Surrogate-model predictions.

We ran ML-r²SCAN on Be₂TiC₂ (P3̄m1, No. 164) and found that its plasma frequency along the direction where it is lowest is 2.44 eV.
We ran ML-r2SCAN+rVV10 on La₄GeS₃ (I4/mmm, No. 139) and found that its interband contribution to ε2 at 0.75 eV is 6.4.
We ran ML-r2SCAN+U on Ca2CuO8 (I41/amd) and found that its mean sound speed is 3.11 km/s.
When Tm3Ag3Sb4 (I-43d) is calculated with ML-r²SCAN, the effective longitudinal optical phonon frequency is 14.6 meV.
When Ga₅AgSe₈ (Amm2, No. 38) is calculated with ML-r2SCAN+rVV10, the energy separation between the two lowest conduction bands is 0.59 eV.
When Cu₄Ir₄Pd (I4/mmm, No. 139) is calculated with ML-r²SCAN, the reflectance at 550 nm is 70.3 %.
We ran ML-r²SCAN on Ba2PdPtN (P-6m2) and found that its interband contribution to ε2 at 1 eV is 6.8.
When Y₅Sb₄As (I4/mmm, No. 139) is calculated with ML-r2SCAN+rVV10, the longitudinal speed of sound is 4.62 km/s.
We ran ML-r²SCAN on Sr₂GdC₂O₆F₃ (Pbcn, No. 60) and found that its hole DOS effective mass is 13.6 m0.
When Nb2ZrC2 (P-3m1) is calculated with ML-r²SCAN, the total magnetic moment per atom is 0.000 μ_B/atom.
We ran ML-r²SCAN on RhNiAs (P4mm, No. 99) and found that its Fermi velocity vF (rms) is 5.64 ×10⁵ m/s.
When Sr₂SeO₄ (Pnma, No. 62) is calculated with ML-r²SCAN, the hole DOS effective mass is 6.6 m0.
We ran ML-r2SCAN + SOC on MoGaYO₆ (P4₂nm, No. 102) and found that its VB spin splitting is 0.07 meV.
When MnSnTlTe₂ (Cc, No. 9) is calculated with ML-r²SCAN, the cohesive energy is 2.92 eV atom⁻¹.
We ran ML-r2SCAN+rVV10 and r2SCAN on La₆Cs₂N₂O₇ (C2/m, No. 12) and found that its hole polaron binding energy is 258 meV.
We ran ML-r²SCAN on Rh₄ZnAu (P4/mmm, No. 123) and found that its width of the photon-energy range with hyperbolic dispersion is 0.000 eV.
When an Ir(111) coating on WC-terminated W₂C(110) is calculated with ML-r2SCAN+rVV10, the interfacial distance is 1.62 Å.
We ran ML-r2SCAN+rVV10 with HSE06 band edges on Te₂O₅(001)/PbCl₂(101) and found that its barrier height for electrons going from PbCl₂ to Te₂O₅ is -1.83 eV.
We ran ML-r²SCAN on Sn₃GaZr₄ (I4/mcm, No. 140) and found that its interband contribution to ε2 at 0.75 eV is 35.5.
We ran ML-r2SCAN+rVV10 on BiSnPt (R3̄m, No. 166) and found that its solar-weighted absorptance of an optically thick sample is 34.3 %.
When Mo(V) in vanadium(V) oxide (Cc, No. 9) is calculated with ML-HSE (remark: further charges may be stable), the charge-state transition level (+/0) under the CBM is 0.31 eV.
We ran ML-r²SCAN on IrPd₂Fe₅ (I4/mmm, No. 139) and found that its lowest-energy plasmon is 16.9 eV.
When BeHgS₂ (Pmn2₁, No. 31) is calculated with ML-r²SCAN, the crystallographic density Dx is 5.83 g/cc.
When Ta(Te) in Zn₄Te₃Se (P4̄3m, No. 215) is calculated with ML-r2SCAN+rVV10, against HSE06's band edges, the deepest defect level measured from the nearest band edge is 0.85 eV.